Surrogate-model predictions

| Crystal | Theory | Remark | W_sep [J/m2] |
|---|---|---|---|
| R-3c LaCuO3(01-12) on Pm-3m VRh3(100) | ML-predicted r2SCAN+rVV10 | - | 5.27 |
| P6/mmm SrPd₅(10-10) on an I4₁/a BaMoO₄(001) substrate | ML-predicted r2SCAN+rVV10 | this method failed a lab check: work of separation | 0.89 |
| Cmcm Al₂TiO₅(011) on a R-3m RbDyS₂(0001) substrate | ML-predicted r2SCAN+rVV10 | - | 0.25 |
| Fd-3m Bi₂Ru₂O₇(100) on an I4/mcm Ir₃Si(001) substrate | ML-predicted r2SCAN+rVV10 | - | 2.18 |
| Fm-3m ScSe(100) on a Fm-3m Cu(110) substrate | ML-predicted r2SCAN+rVV10 | - | 1.55 |
| Pnma Ir3Si4(100) on P4/mmm TiAl(110) | ML-predicted r2SCAN+rVV10 | - | 3.52 |
| Fm-3m Na₂S(111) on a F-43m ZnS(100) substrate | ML-predicted r2SCAN+rVV10 | - | 0.73 |
| Cmcm YGe₃(010) on an Im-3m Mo(110) substrate | ML-predicted r2SCAN+rVV10 | - | 4.2 |
| Fm-3m ZrB₁₂(100) on a Fm-3m ZrN(100) substrate | ML-predicted r2SCAN+rVV10 | - | 2.75 |
| Fm-3m Ni(100) on I41/amd Sn(100) | ML-predicted r2SCAN+rVV10 | - | 3.08 |
| Ca(001) on a V-terminated aluminium diboride-structured VB₂(0001) substrate | ML-predicted r2SCAN+rVV10 | this method has passed no lab check, and failed one on pairs that react | 1.95 |
| P6/mmm LaCu₂(0001) on a Cmcm ScGe(001) substrate | ML-predicted r2SCAN+rVV10 | - | 2.38 |